Surrogate-model predictions

[estimated r2SCAN+rVV10] orthorhombic BaAg2(112)/cubic MgAg(110) interface: work of interfacial separation = 1.42 J/m^2